Values estimated by a neural network for materials that may not exist (not simulated directly).

We ran ML-r2SCAN with HSE06's shift on amorphous Ti62Hf15Ta14Nb9 oxide (remark: a learned potential made the glass; this method failed a lab check) and found that its predicted Tauc gap is 4.1 eV.